A machine-learned model estimated all of the following values to approximate the stated functional; they are not calculations or measurements. Some random noise has been added.

For P on Si's site next to Sb on Ge's site in zinc-blende SiGe (F-43m, an ordered alloy), the complex binding energy (> 0 is attractive) for neutral pair from neutral constituents at the ML-estimated hybrid DFT (HSE06) level of theory is 0.32 eV.
Within the ML-estimated hybrid DFT (HSE06) approximation, the binding energy E$_b$ (> 0 is attractive) for neutral pair from neutral constituents for lanthanum incorporated on the germanium sublattice paired with carbon at an interstitial site (La$_\text{Ge}$–C$_\text{i}$) in zincblende Si$_{0.5}$Ge$_{0.5}$ (ordered alloy) takes the value 2.12 eV.
The short answer is that the ML-estimated hybrid DFT (HSE06) overall binding energy for a complex of one vacancy and one As and three N on adjoining lattice sites in Si (remark: all defects neutral) is 9.4 eV.
For Nb_Si-O_i in silicon (Si), the pairing energy (neutral pair from neutral constituents, positive means attraction) expected from ML-estimated hybrid DFT (HSE06) is 1.7 eV.
For the binding energy of the complex for neutral defects (positive means attraction) of N on Ge's site next to Pd on Ge's site in zinc-blende SiGe (F-43m, an ordered alloy), ML-estimated hybrid DFT (HSE06) yields about 1.3 eV.
In the case of a single Sb2P2V defect in diamond cubic Si, the vacancy-dopant cluster binding energy (amount by which the neutral cluster lies below all its isolated neutral parts) from ML-estimated hybrid DFT (HSE06) is 6.5 eV.
With the ML-estimated hybrid DFT (HSE06) functional, the total binding energy (neutral cluster relative to all its separate neutral parts, positive if bound) for a vacancy decorated with one Si and three C on adjacent substitutional sites in germanium works out to about 0.15 eV.
Checked the ML-estimated hybrid DFT (HSE06) binding energy of the complex (positive if bound) for neutral pair from neutral constituents for W on Ge's site next to interstitial F in diamond-cubic Ge (Fd-3m) and got 1.6 eV.
Next is a single fluorine interstitial added to a vacant site bordered by two Ga in substitutional positions in diamond cubic elemental silicon, where ML-estimated hybrid DFT (HSE06) puts the attachment energy (one extra neutral interstitial joining a neutral cluster, positive if bound) at about 3.2 eV.
ML-estimated hybrid DFT (HSE06) | a Zr(Si)-Ru(Si) pair in zinc-blende SiGe (ordered alloy) | pairing energy (neutral pair from neutral constituents, isolated defects minus complex) | about 0.85 eV
With exchange and correlation described by ML-estimated hybrid DFT (HSE06), the complex binding energy (neutral defects, > 0 is attractive) for a defect pair of calcium on a lattice site and lanthanum on a lattice site in Ge is 2.6 eV.
Question: For the Taᵢ–Oᵢ complex in zinc blende Si₀.₅Ge₀.₅ (compositionally ordered alloy), what is the pair binding energy (isolated defects minus complex) for neutral pair from neutral constituents in ML-estimated hybrid DFT (HSE06)? Answer: about 0.1 eV.
The predicted binding energy of the added interstitial for interstitial titanium held at a vacancy with one Zn on neighbouring lattice sites in diamond-cubic Ge (Fd3̄m) (remark: all defects neutral), using ML-estimated hybrid DFT (HSE06), is 3.0 eV.
Question: For Ge containing interstitial iron attached to a dopant-vacancy complex of composition Bi3V, what is the interstitial binding energy (relative to the existing neutral cluster and a distant neutral interstitial, positive if bound) in ML-estimated hybrid DFT (HSE06)? Answer: 1.2 eV.
In this work, the Eb for neutral defects (positive if bound) for H_i–Mn_i in Ge at the ML-estimated hybrid DFT (HSE06) level is 2.0 eV.
Checked the ML-estimated hybrid DFT (HSE06) trap binding energy (last interstitial only, all species neutral, positive if trapped) for an extra palladium atom between lattice sites trapped by a monovacancy with four Sb substituted in its first shell in Si and got about 1.0 eV.
